ML estimates for real and hypothetical materials

ML-r2SCAN+rVV10 predicts that the Co7Pt6 (100) surface (C2/m) has a work function of 4.93 eV.
ML-r2SCAN predicts that the Zr6RhIn (211) surface (Pm-3) has a work function of 3.63 eV.